Estimates, from a fitted model

# ML-estimated melting point [K]; ML-estimated rigidity modulus [GPa]; ML-estimated enthalpy of formation [eV/atom]; ML-estimated thermal conductivity [W m⁻¹ K⁻¹]; ML-estimated atomic volume [Å³]
Si13In5, 861, 37.1, 0.10, 21.6, 21
ordered Ga<sub>0.25</sub>Al<sub>0.75</sub>Sb, 1126, 31.3, -0.25, 16.1, 29
CaEu, 1082, 8.9, -0.09, 25.6, 45
Zr<sub>0.8</sub>Hf<sub>0.2</sub>Cl<sub>4</sub>, 654, 7.7, -2.05, 1.10, 28
Al2PtCl8, 469, 6.2, -1.45, 1.17, 27
CaLu<sub>3</sub>I<sub>9</sub>Br<sub>2</sub>, 1008, 8.1, -1.67, 0.64, 40
FeF, 1302, 33.0, -1.75, 7.3, 11.9
Ca<sub>2</sub>SiFe<sub>2</sub>O<sub>7</sub>, 1659, 52, -2.69, 3.82, 12.0
potassium auride, 895, 9.6, -0.26, 4.94, 30
Lu<sub>2</sub>AgI<sub>7</sub>, 925, 7.7, -1.25, 0.485, 39
SiTe, 1026, 18.9, -0.15, 3.89, 27
CaNb<sub>10</sub>Si<sub>12</sub>, 2182, 116, -0.61, 14.0, 15.9
RbBaF<sub>3</sub>, 1299, 17.4, -3.64, 1.89, 22
GeAg<sub>3</sub>, 922, 28.1, 0.03, 47.6, 16.9
Be<sub>13</sub>Cd, 1619, 112, 0.01, 75, 9.0
CoS<sub>8</sub>V<sub>4</sub> (P6<sub>3</sub>/mmc), 1395, 43.6, -1.01, 2.85, 16.2